Please note that all values here are machine-learned estimates of the indicated method's results, not actual calculations or measurements. Some random noise has been added.

The ML-estimated r2SCAN prediction for the best-site segregation energy (interface minus semiconductor interior) of the Mo interstitial at the boundary between Si(111) and a film of Ir2Si (remark: an idealized interface) is -1.66 eV.
The table lists the ML-estimated HSE06 complex binding energy (sum of the two neutral formation energies minus that of the neutral pair) for BeO with an interstitial W atom sitting right next to a single Zr interstitial as about 0.1 eV.
What does ML-estimated HSE06 give for the pair dissociation energy (energy needed to split the neutral pair into isolated neutral defects) of one H atom in place of a host S atom adjacent to O on the S sublattice in bulk 2H-WS2? 0.34 eV.
We consider Os(0001)/TaN(10-11) (ε-TaN structure) with a sheet density of 1.8e14 P atoms per cm² between film and substrate (remark: this method has passed no lab check, and failed one on pairs that react), for which the ML-estimated r2SCAN+rVV10 work of separation after relaxation is about 3.0 J/m².
Question: For tungsten carbide-type MoC(10-10) coated with NiAl(110), with 8.2e14 atoms/cm² of S at the boundary (remark: this method has passed no lab check, and failed one on pairs that react), what is the impurity-modified work of separation in ML-estimated r2SCAN+rVV10? Answer: 0.7 J/m2.
The ML-estimated r2SCAN work of separation (relaxed separated slabs minus the joined interface, per unit area, with the impurity on its preferred side) for ZrN(110) (rock salt structure) covered first with a sheet density of 1.0e15 O atoms per cm² and then with Cu(111) (remark: not checked against measurements) is about 0.2 J/m2.
Property: neutral-pair binding energy (positive when the pair is more stable than its separate neutral parts); system: a pair of adjacent defects in Si comprising Re on the Si sublattice and B at an interstitial site; ML-estimated HSE06 value: 3.02 eV.
Property: interfacial work of separation (both surfaces relaxed, impurity retained by the one that binds it more strongly); system: W(110) on Ga2O3(100) (β-gallia structure) with a sheet density of 4.3e14 Cl atoms per cm² between them (remark: this method failed a lab check: a work of adhesion's change between two substrates); ML-estimated r2SCAN+rVV10 value: 0.4 J/m².
[ML-estimated HSE06] The neutral complex binding energy for the Mo monovacancy in monolayer MoSe2 after capturing an extra Ti atom on the monolayer is 6.7 eV.
If you need the bulk-to-interface segregation energy for substitutional As at the buried interface of Zr-covered Ge(001) (remark: an idealized interface), ML-estimated r2SCAN gives -1.2 eV.
In ML-estimated HSE06, the neutral complex binding energy associated with monolayer WSe2 with Br on the Se sublattice sitting right next to one F atom in place of a host Se atom is about 1.17 eV.
Turning to the nearest-neighbour configuration of a single B vacancy and Ba on the B sublattice in cubic BN (remark: all defects neutral), the ML-estimated HSE06 defect-defect binding energy amounts to about 3.3 eV.
For As substituting for Si and substitutional Te in adjacent positions in the silicon lattice, the neutral complex binding energy expected from ML-estimated HSE06 is about 0.65 eV.
